Within ML-RPBE, a rhombohedral Cu3Sn2S2(0001) slab [R-3m] is found to have a RPBE-calculated oxygen adsorption energy ΔE_O* of 1.21 eV.
a cubic ZnCd(100) slab [Fd-3m] was studied in an ML model of the study of adsorption in HSE06+D4 (starting from r²SCAN's structures), where its OH adsorption energy (HSE06+D4) equals -0.09 eV.
a hexagonal NbFe6Ge6(11-20) slab [P6/mmm] was studied in ML-RPBE, where its RPBE-calculated carbon adsorption energy ΔE_C* equals 2.15 eV.
Within an ML model of the study of adsorption in HSE06+D4 (starting from r²SCAN+rVV10's structures), the (111) surface of MgMoB4 [Immm] is found to have a CO adsorption energy (HSE06+D4) of -1.87 eV.
a trigonal Ni4Ta2S9(0001) slab [P-3c1] was studied in ML-RPBE, where its RPBE-calculated hydrogen adsorption energy ΔE_H* equals 0.08 eV.
Within ML-RPBE, the (100) surface of LuBe13 [Fm-3c] is found to have a DFT-RPBE CO adsorption energy of -1.89 eV.
a rhombohedral Ta6Cd2TlZr2(0001) slab [R-3m] was studied in ML-RPBE, where its DFT-RPBE CO adsorption energy equals -0.44 eV.
Within ML-RPBE, a rhombohedral Sc2MgO(11-20) slab [R-3m] is found to have a RPBE-calculated nitrogen adsorption energy ΔE_N* of -2.67 eV.
a trigonal Mg6Ag3Zn2InSb3Te6(0001) slab [P3m1] was studied in ML-RPBE, where its RPBE-calculated hydrogen adsorption energy ΔE_H* equals 0.17 eV.
The (103) surface of PRu3Ga4 [P4/mmm] was studied in ML-r2SCAN, where its O adsorption energy (r2SCAN) equals -0.11 eV.
a tetragonal Hf2Ni4Ru5Pt2(001) slab [I4/mmm] was studied in ML-BEEF-vdW, on RPBE's structures, where its BEEF-vdW hydrogen adsorption energy E_ads equals -0.25 eV.
an orthorhombic Ca4ZnCoSn5(001) slab [Amm2] was studied in ML-RPBE, where its RPBE-calculated hydrogen adsorption energy ΔE_H* equals -0.04 eV.
Within an ML model of the study of adsorption in HSE06+D4 (starting from r²SCAN's structures), a monoclinic FeGaGe(20-1) slab [Cm] is found to have a HSE06+D4 adsorption energy of hydrogen of -0.31 eV.
Within ML-RPBE, a trigonal AlGeSe3(0001) slab [P-31m] is found to have a RPBE-calculated sulfur adsorption energy ΔE_S* of 1.61 eV.
The (001) surface of La4Al11Zn2In [I4/mmm] was studied in ML-r2SCAN, where its F adsorption energy (r2SCAN) equals -2.06 eV.
Within ML-RPBE, a tetragonal LaIrAuGa2(001) slab [P4/nmm] is found to have a DFT-RPBE OOH adsorption energy of 2.73 eV.